{"compound": "VSc2C3", "space_group": "Immm, #71", "method": "ML-r2SCAN", "room-temperature resistivity [μΩ cm]": 39.0}
{"compound": "Bi2In", "space_group": "P6/mmm, #191", "method": "ML-PBEsol with spin–orbit coupling", "room-temperature resistivity [μΩ cm]": 29.8}
{"compound": "Ca4HfC9", "space_group": "Im-3m", "method": "ML-r2SCAN", "room-temperature resistivity [μΩ cm]": 42.0}
{"compound": "WPb2", "space_group": "I4/mmm", "method": "ML-PBEsol with spin–orbit coupling", "room-temperature resistivity [μΩ cm]": 42.4}
{"compound": "YGa4Fe2Sn4", "space_group": "P-3m1", "method": "ML-PBEsol", "room-temperature resistivity [μΩ cm]": 61}
{"compound": "Cu4MgGe", "space_group": "F-43m, #216", "method": "ML-r2SCAN", "room-temperature resistivity [μΩ cm]": 13.5}
{"compound": "AuCo2Ti6C3N3", "space_group": "I2_12_12_1, #24", "method": "ML-PBEsol", "room-temperature resistivity [μΩ cm]": 52}
{"compound": "Zn7CuY2", "space_group": "P-4m2, #115", "method": "ML-r2SCAN", "room-temperature resistivity [μΩ cm]": 18.5}
{"compound": "Al8Fe4Mg", "space_group": "I4/mmm, #139", "method": "ML-PBEsol", "room-temperature resistivity [μΩ cm]": 23.4}
{"compound": "AcSi2", "space_group": "I41/amd", "method": "ML-r2SCAN", "room-temperature resistivity [μΩ cm]": 24.9}
{"compound": "filled skutterudite Ru4YP12", "method": "ML-r2SCAN", "room-temperature resistivity [μΩ cm]": 194}
{"compound": "Mg6Y3Ca", "space_group": "P2_1/m, #11", "method": "ML-PBEsol", "room-temperature resistivity [μΩ cm]": 70}